Estimated by a model fitted to DFT

## NiS(10-11) (R3m) covered by Ti2N(110) (P42/mnm)
ML-estimated r2SCAN+rVV10 results
work of separation: 4.6 J/m²

## Cr3C(011) (Pnma) covered by PaN(100) (Fm-3m)
ML-estimated r2SCAN+rVV10 results
work of separation: 3.4 J/m²

## HoS(100) (Fm-3m) covered by Fe4N(100) (Pm-3m)
ML-estimated r2SCAN+rVV10 results
work of separation: 2.5 J/m²

## BaBr2(001) (Pnma) covered by TaB2(0001) (P6/mmm)
ML-estimated r2SCAN+rVV10 results
remark: this method failed a lab check: work of separation
work of separation: 0.8 J/m²

## CaBr2(010) (Pnnm) covered by In(110) (I4/mmm)
ML-estimated r2SCAN+rVV10 results
remark: this method failed a lab check: work of separation
work of separation: 0.2 J/m²

## TmNiSb(100) (F-43m) covered by Zr2Ni(110) (I4/mcm)
ML-estimated r2SCAN+rVV10 results
remark: this method failed a lab check: work of separation
work of separation: 3.1 J/m²

## PdSi(011) (Pnma) covered by MoO2(101) (P42/mnm)
ML-estimated r2SCAN+rVV10 results
work of separation: 1.8 J/m²

## I41/amd Sn(101) on P42/mnm ZnSb2O6(101)
ML-estimated r2SCAN+rVV10 results
remark: this method failed a lab check: work of separation
work of separation: 1.3 J/m²

## Ti(0001) (P63/mmc) covered by Be(10-10) (P63/mmc)
ML-estimated r2SCAN+rVV10 results
work of separation: 4.2 J/m²

## InGaAs2(100) (P-4m2) [zincblende (110)] covered by AcH2(110) (Fm-3m)
ML-estimated r2SCAN+rVV10 results
remark: this method failed a lab check: work of separation
work of separation: 1.6 J/m²

## ZnS(111)A (F-43m) covered by Ni2In3(0001) (P-3m1)
ML-estimated r2SCAN+rVV10 results
remark: this method failed a lab check: work of separation
work of separation: 1.3 J/m²

## W2B(101) (I4/mcm) covered by Ir(100) (Fm-3m)
ML-estimated r2SCAN+rVV10 results
work of separation: 6.5 J/m²

## FeF2(001) (P42/mnm) covered by Mg2NF(001) (I41/amd)
ML-estimated r2SCAN+rVV10 results
work of separation: 1.3 J/m²

## AlN(10-10) (P63mc) covered by OsSb2(010) (Pnnm)
ML-estimated r2SCAN+rVV10 results
work of separation: 1.3 J/m²

## Pm-3m Cu3Au(100) on F-43m BN(110)
ML-estimated r2SCAN+rVV10 results
remark: this method failed a lab check: work of separation
work of separation: 1.5 J/m²

## AgI(100) (F-43m) covered by Au(100) (Fm-3m)
ML-estimated r2SCAN+rVV10 results
remark: this method failed a lab check: work of separation
work of separation: 0.9 J/m²